Output of a DFT surrogate for known or invented materials (not calculations):

ML-r2SCAN+rVV10 and r2SCAN gives Rb4Mn3ZrO2F10 (space group P4/mmm) a highest polar longitudinal optical phonon frequency of 691 cm^-1.

ML-r2SCAN meta-GGA gives Ca3Mg2Cu9Si3 (space group P-62m) a free-carrier plasma energy without interband screening of 4.00 eV.

ML-HSE06 hybrid DFT gives TlNaCd2Sb2S6 (space group I-42m) a predicted band gap with SOC of 2.02 eV.

ML-r2SCAN+rVV10 gives ordered In0.75Al0.25Sb (210) (space group P-43m) (from the bulk band edges) an electron affinity (EA) of 4.01 eV.